Estimated by a model fitted to DFT

Formula; Method; Remark; Work of separation [J/m²]
I4/mcm Nb5Si3(101) on P63/mmc LiNbO2(0001); surrogate r2SCAN+rVV10; this method failed a lab check: work of separation; 1.33
Fm-3m CsH (110)/I-42d CuGaSe2 (110); surrogate r2SCAN+rVV10; -; 0.45
Pm-3m FeCo (110)/R-3m Ba3V2O8 (01-12); surrogate r2SCAN+rVV10; this method failed a lab check: work of separation; 0.89
film of Cu3Au (111) on LaAlO3 (10−14) (rhombohedral perovskite structure); surrogate r2SCAN+rVV10; this method failed a lab check: a work of adhesion's change between two substrates; 1.08
Pm-3m LaMg (110)/P6/mmm TaB2 (0001); surrogate r2SCAN+rVV10; -; 3.58
I4/m Nb5Te4 (110)/Fm-3m ThN (100); surrogate r2SCAN+rVV10; -; 1.35
Cmcm Nb2B3 (010)/R-3m Ti5Al2C3 (0001); surrogate r2SCAN+rVV10; -; 3.96
I4_1/amd MoB (001)/P6_3/mmc Nb2AlC (0001); surrogate r2SCAN+rVV10; -; 5.68
film of Ag (111) on YOF (0001) (rhombohedral oxyfluoride structure); surrogate r2SCAN+rVV10; this method failed a lab check: a work of adhesion's change between two substrates; 0.46
P6_3/mmc Ru (10-10)/I-42d AgAlSe2 (110); surrogate r2SCAN+rVV10; this method failed a lab check: work of separation; 2.23
film of K (110) on YTaO4 (010) (M′-fergusonite structure); surrogate r2SCAN+rVV10; this method failed a lab check: a work of adhesion's change between two substrates; 0.64
Imm2 Cu2GeTe3(010) on R-3m SrNiF6(11-20); surrogate r2SCAN+rVV10; this method failed a lab check: work of separation; 0.59
P6_3/mmc Lu (10-10)/Fm-3m Pd (111); surrogate r2SCAN+rVV10; -; 5.06
C2/m SrBi2O4 (100)/Pnma SnS (100); surrogate r2SCAN+rVV10; -; 0.33
I4/mmm SrGa4 (101)/R-3m As (0001); surrogate r2SCAN+rVV10; -; 0.75
C2/m Y2Si2O7 (110)/P6_3/mmc InSe (0001); surrogate r2SCAN+rVV10; -; 0.4
P6/mmm LaZn5 (0001)/Fm-3m Ir (100); surrogate r2SCAN+rVV10; -; 4.68
P6_322 Ni3N (11-21)/P4_2/mnm MoO2 (100); surrogate r2SCAN+rVV10; -; 1.53
I4/mmm In (110)/Fm-3m LaSe (100); surrogate r2SCAN+rVV10; -; 1.16
Pm-3n Nb3Te (111)/P6_3/mmc MoS2 (0001); surrogate r2SCAN+rVV10; this method failed a lab check: work of separation; 1.32
P6/mmm ScB2(10-11) on Pnnm OsSb2(110); surrogate r2SCAN+rVV10; this method failed a lab check: work of separation; 2.28
Fm-3m Ag (100)/P6_3/mmc InGaO3 (0001); surrogate r2SCAN+rVV10; this method failed a lab check: work of separation; 0.9
Fm-3m NaI(110) on R-3m KPrTe2(10-14); surrogate r2SCAN+rVV10; -; 0.34
Pm-3m LaPd3(111) on P-3m1 La2O3(0001); surrogate r2SCAN+rVV10; this method failed a lab check: work of separation; 1.07
Pm-3m VTc (110)/Pm-3m Ba3SnO (100); surrogate r2SCAN+rVV10; -; 2.21
Fm-3m LiBr (100)/Cmc2_1 Bi2GeO5 (110); surrogate r2SCAN+rVV10; -; 0.32
P6_3/mmc Os (10-10)/P6_3/mcm Hf5Al3N (10-10); surrogate r2SCAN+rVV10; -; 5.13
I-42d AgGaSe2 (101)/I-42m Cu2HgSiTe4 (001); surrogate r2SCAN+rVV10; -; 0.46
I4/mmm MoSi2 (001)/I4/mcm Mo5Si3 (110); surrogate r2SCAN+rVV10; -; 3.69
P6_3/mmc Ti3Al (0001)/Fd-3m ZnCr2O4 (111); surrogate r2SCAN+rVV10; this method failed a lab check: work of separation; 3.31
I4/mmm Sr2TiO4(001) on Pnma GdScO3(001); surrogate r2SCAN+rVV10; -; 1.09
Cmcm FeAl6 (001)/P6_3/mmc RhTe (10-10); surrogate r2SCAN+rVV10; -; 1.87